{"compound": "Zr3Ag6Sn2GeIr6", "space_group": "I-4m2", "method": "ML-r²SCAN", "N(EF) [per eV per atom]": 0.32}
{"compound": "Y4Nb4Co3Ni", "space_group": "Cm", "method": "ML-r²SCAN", "reflectivity at 450 nm [%]": 56}
{"compound": "HfKAs", "space_group": "Pnma", "method": "ML-r²SCAN", "N(EF) with SOC [per eV per atom]": 0.43}
{"compound": "CaLaAgAu", "space_group": "F-43m", "method": "ML-r²SCAN", "localized surface plasmon resonance quality factor −ε1/ε2 at 633 nm": 0.3}
{"compound": "Sc4In3", "space_group": "I4/mmm", "method": "ML-r²SCAN", "reflectivity at the bottom of the spectral dip [%]": 47}
{"compound": "CaCuLa2", "space_group": "P21/m", "method": "ML-r²SCAN", "resistivity–mean free path product (ρλ) [×10⁻¹⁶ Ω m²]": 30}
{"compound": "Pd7O13", "space_group": "P-1", "method": "ML-r2SCAN+U", "F_vib(100 K) [meV/atom]": 72}
{"compound": "ZnNiFeCoO5", "space_group": "P3m1", "method": "ML-r2SCAN+U", "magnetization [T]": 0.01}
{"compound": "CsRbKAuPb3Sn", "space_group": "Pmn21", "method": "ML-r2SCAN+rVV10", "estimated lowest direct bandgap [eV]": 0.8}
{"compound": "ordered W0.25Mo0.75SeO", "space_group": "P3m1", "method": "ML-HSE", "estimated SOC-corrected minimum direct gap [eV]": 1.1}
{"compound": "Sc2AlGe2", "space_group": "C2/m", "method": "ML-r²SCAN", "visible light transmittance of a 10 nm film [%]": 22}
{"compound": "CsNa2(OH)3", "space_group": "P21/m", "method": "ML-r2SCAN shifted to the HSE06 gap", "threshold energy for direct absorption of 1 per micrometer [eV]": 5.5}
{"compound": "Th5MgRh4", "space_group": "P4/mmm", "method": "ML-r²SCAN", "interband ε2 at 1 eV": 39}
{"compound": "Hf3CaC", "space_group": "Cmcm", "method": "ML-r²SCAN", "root mean square (RMS) electron velocity on the Fermi surface [×10⁵ m/s]": 3.1}
{"compound": "K12At2Se3I12Br4", "space_group": "I4/mmm", "method": "ML-HSE", "estimated lowest direct bandgap [eV]": 2.4}
{"compound": "barium monoferrite", "space_group": "Cmcm", "system": "at 300 kelvin", "method": "ML-r²SCAN", "lattice part of the thermal conductivity along c [W m-1 K-1]": 3.2}